Output of a DFT surrogate for known or invented materials

crystal & space group & system & theory & result \\
\hline
rhombohedral BiSbTe$_3$ & R3m, No. 160 & at 300 K & ML-r2SCAN+rVV10 & four phonon percent of heat carrying phonons scattering 8.9 \\
hexagonal SrMn$_2$Au$_3$ & P6/mmm, No. 191 & - & ML-r2SCAN & cohesive energy 3.53 eV/atom \\
orthorhombic Mg$_6$CuGa$_2$ & Pbam, No. 55 & - & ML-r2SCAN & hydrostatic bulk modulus 50 GPa \\
trigonal Ca$_2$GaO$_3$ & P-3m1, No. 164 & - & ML-r2SCAN+U and HSE06 & strongest infrared line 304 cm-1 \\